Estimates, from a fitted model

For each compound: ML-estimated band gap E_g [electronvolts]; ML-estimated thermal conductivity [W/(m K)]
CsPbBr1.4Cl1.6 is 2.63, 0.362
TeBr is 1.40, 1.02
Ru0.94Mo0.06O2 is 0.61, 19.3
MnSeS is 1.67, 2.70
Eu(IrS2)2 (P21/c) is 0.84, 3.33
RbAlMo2O8 (P-3m1, no. 164) is 4.17, 2.71
CdCr2O3.9Se0.1 is 2.57, 6.8
Rb2MnI8Se is 1.56, 0.437
Cd0.7Zn0.3S is 2.68, 5.6
Ho0.4In0.6N is 1.86, 10.3
Al2Ag2GeSe6 is 2.25, 0.50
AlSr2FeO5 is 2.33, 5.0
GaP0.9Sb0.1 is 1.95, 23.0
Ga0.958In0.0374Bi0.002Se1.0026 is 2.02, 9.3
LaAg0.4Te1.96Se0.04 is 0.67, 0.77
BSb0.15N0.85 is 2.89, 35.6
DyAs0.05V1.95BiO8 is 2.65, 2.18
Cu0.1475Ag0.4425Ga0.575Ge0.42S2 is 2.62, 0.85
Ge0.7Ti0.3TlS2 is 1.53, 0.463
GaSb0.2As0.8 is 0.96, 11.6
CsInNiS3 is 1.66, 1.14
Na2SeWO6 is 4.34, 1.39
Tl0.92Na0.08S is 1.33, 0.414
Sr3Dy6Ge2O16 is 4.97, 1.71